Predictions of a model fitted to DFT for real and hypothetical materials (not calculations):

Compound & Theory & Specific interfacial energy [J/m^2] \\
\hline
Zn/β-Ga2O3(100) contact & ML-r2SCAN & 0.92 \\
HfRh/GaP(110) contact & ML-r2SCAN & 0.33 \\